ML estimates for known or invented materials:

formula & space group & theory & bulk resistivity at room temperature [uOhm cm] \\
\hline
YScZrPbB3N & Cm & ML-r²SCAN & 25.2 \\